Estimates, from a fitted model

# ML-estimated bulk modulus [gigapascals]; ML-estimated shear modulus μ [GPa]; ML-estimated atomic volume Ω [Å³]
In2SrBa6Ge5: 33 19.3 34
B0.67C0.28N0.72: 150 139 8.6
CaP6: 41 25.9 21
Be4Ge2S9H2: 37 25.8 17.7
Pt3O: 230 60 13.8
Fe4LuP12: 150 122 13.7
Ti2InC0.89N0.11: 150 99 14.8
Pb2Lu2O7: 170 75 13.2
RbKB8O13: 37 25.6 11.9
Y0.0002Al1.002Fe0.0028HO2: 150 129 7.2
Pt3Na2S4: 47 14.1 20
Hf2SiS: 160 83 17.5
PbW2Ni6: 210 75 12.9
Tl2Pd3S4: 35 13.8 21
CuCsAs3O9: 40 24.3 15.3
Ru3C: 310 127 11.7